Estimates for ideal, clean interfaces

compound & functional & remark & work per unit area to separate the interface into two free surfaces [J/m2] \\
\hline
orthorhombic TiSi(001) on a rhombohedral NaScO₂(0001) substrate & ML-predicted r²SCAN+rVV10 & this method failed a lab check: work of separation & 0.55 \\
hexagonal Nb₅N₆(101̄2) on a 3C-Ag(111) substrate & ML-predicted r²SCAN+rVV10 & - & 1.49 \\